Values estimated by a neural network for materials that may not exist (not calculations).

According to ML-r2SCAN, glassy Co73B19Fe8 (remark: a learned potential made the glass; the modulus is about 15% above a fully relaxed glass's) has a Young's modulus of 176 GPa. At the ML-HSE06 level, Al on Mg's site in MgCd7Te8 [F-43m] (remark: further charges may be stable) shows a (+/0) level relative to the valence band maximum of 1.77 eV. At the ML-PBEsol level, NdZr3Be4Ni2B6 [F222, orthorhombic] shows an electron-phonon resistivity at 300 K of 34.0 μΩ cm. At the ML-r2SCAN level, EuPtSn [P213, cubic] shows a bulk modulus of 72 GPa. At the ML-r2SCAN level, Mg2CdSe3(530) surface [Cmc21, orthorhombic] shows a VBM depth below vacuum of 6.44 eV. At the ML-r2SCAN+rVV10 level, WSe2 monolayer contacted by PtTe shows an ideal work of separation (unrelaxed) of 0.33 J m⁻². According to ML-r2SCAN, Ca2Cu3Pt5 [Pm, monoclinic] has an estimated bandgap energy of 0.00 eV. At the ML-r2SCAN level, LiTmCu4 [F-43m, cubic] shows a bulk modulus of 99 GPa. At the ML-r2SCAN+rVV10 level, TlCr5Te8 [C2/m] shows a ħω_p of 1.19 eV. At the ML-r2SCAN level, Li2AlIn8(115) surface [P4/mmm, tetragonal] shows an electron work function of 3.93 eV. At the ML-r2SCAN level, Be2Al2O5 [C2221] shows a bulk modulus of 221 GPa. According to ML-r2SCAN, TiMoN2(110) surface [Cmc21, orthorhombic] has a surface energy γ of 2.57 J m⁻². According to ML-r2SCAN+rVV10 with HSE06 band edges, Cmcm Al2TiO5(011) on I-42d ZnSnAs2(110) has a valence band offset ΔEv (positive if lower in ZnSnAs2) of -3.27 eV. According to ML-r2SCAN+rVV10, Rh3Ge(221) surface [Pm-3m, cubic] has an electron work function of 4.75 eV. At the ML model of a learned potential level, amorphous Te25Ge30Si9Se36 shows a mass per unit volume of 4.50 g cm⁻³. At the ML-HSE06+SOC level, an In0.125Ga0.875As0.6875P0.3125/Ga0.1875Al0.8125As heterostructure (substrate: In0.0125Al0.9875As(110)) (remark: this method failed a lab check) shows a valence band offset ΔEv (positive if lower in Al0.8125Ga0.1875As) of 0.37 eV. At the ML-r2SCAN level, K2Ca3Ge5O14 [P-1, triclinic] shows a modulus of elasticity in shear of 33.4 GPa. According to ML-r2SCAN+rVV10 with HSE06 band edges, Pm-3m FeNi3(110) on C2/m Al2O3(100), fit 2 (remark: this method failed a lab check) has an n-type barrier height of 2.22 eV. According to ML-r2SCAN+rVV10, monolayer MoTe2 on VTe2 has an ideal work of separation (unrelaxed) of 0.31 J m⁻². According to ML-r2SCAN, BiSc6S3(10-1) surface [P21/m, monoclinic] has a surface energy γ of 0.83 J m⁻². According to ML-r2SCAN+D3, As14Te65Ge21 glass (remark: a learned potential made the glass) has a formation energy E_f of 0.08 eV atom⁻¹. According to an ML model of a learned potential, As49Sb15Se28Te8 glass has a mass per unit volume of 4.86 g cm⁻³. At the ML-r2SCAN level, Rh5PdPt4 [P4/mmm, tetragonal] shows a ΔHf of -0.01 eV atom⁻¹. According to ML-r2SCAN+rVV10, Sr5MnS6 [C2/m, monoclinic] (temperature: 300) has a lattice contribution to the thermal conductivity at room temperature (directional average, single isotope per element, r2SCAN + BTE) of 2.03 W m⁻¹ K⁻¹.